These calculated values have been blurred a little, so none is exact.

The table lists the approximate HSE06 migration barrier within the (0 0 1) plane for As migration by the interstitial mechanism in GaN (P63mc, wurtzite, charge -1) (remark: In r2SCAN a form with the displaced host atom further from the guest, or the host further rearranged, lies up to 0.3 eV below the lowest compact form) as about 2.18 eV.
Approximate r2SCAN puts the upper bound on the 3D migration barrier for migration of the Mn interstitial in rutile germanium dioxide (1+ charge state, unpaired electrons: 4) (remark: At the lowest form or the saddle a carrier is only weakly bound, and spreads over much of the supercell) at about 1.26 eV.
For Al on Si's site next to interstitial Na in alpha-quartz SiO2 (P3221), the binding energy Eb (neutral pair from neutral constituents, positive if bound) at the approximate HSE06 level of theory is 8.19 eV.
The approximate r²SCAN (Ansatz, relaxing) result for the segregation energy normalized by the number of defects of the Σ11(113) boundary of rhodium with N solute in interstice 1 is about -0.30 eV.
In this work, the valence band offset (Ge relative to Si) for the interface between Ge and the Si(110) substrate at the approximate r2SCAN level is 1.2 eV.
For reference, the approximate HSE06 with spin–orbit coupling valence band offset (Zn0.1875Mg0.8125S0.1875Se0.8125 relative to ZnS0.3125Se0.125Te0.5625) for the junction between Zn0.1875Mg0.8125S0.1875Se0.8125 and ZnS0.3125Se0.125Te0.5625, (001) orientation, at the in-plane lattice constant of InP is about -1.2 eV.
[approximate r²SCAN+rVV10] The ideal work of separation for Fm-3m Co(111) on Fm-3m VH2(111) is about 3.39 J/m^2.
Estimated ideal work of separation for BaTe(100) [Fm-3m]/IrP3(100) [Im-3] (approximate r²SCAN+rVV10): about 0.05 J/m^2.
Density functional theory with approximate HSE06 puts the binding energy Eb (Fermi level at the conduction band minimum, positive if bound) for C on O's site next to In on Ga's site in β-Ga2O3 (C2/m) at about 0.16 eV.
The approximate r²SCAN (Ansatz, on VASP's structure, k points: 4, spin orbit: False) functional places the E_seg (bulk → site) for the Sb-on-Si defect in atomic layer 2 (site 1, next to 4 Si atoms) of the Si/amorphous Ni0.50Si0.50 junction, sample 3 at about -0.72 eV.
Entry for migration of the C_{O}–Vac_{O} pair in α-quartz germanium dioxide (2- charge state): approximate HSE06 [0 0 1] migration barrier = about 3.31 eV.
Estimated metastable (2+/+) double donor level above the valence band for the H_{i}–Vac_{N} center in sinoite (disilicon dinitride oxide) (remark: v_N–H_i can rearrange into a lower defect) (approximate r2SCAN): about 1.98 eV.
Approximate r2SCAN | Al in place of Ge or Si at the interface of Si0.5Ge0.5 on Ge(001) (1.55×10¹⁴ per cm²) (remark: the alloy is an ordered stand-in) | segregation energy E_seg from the Si0.5Ge0.5 interior | -0.19 eV
The approximate r²SCAN+rVV10 ideal work of separation for Pnma Co2Si(001) on Pm-3m PrHg(111) is 3.1 J/m^2.
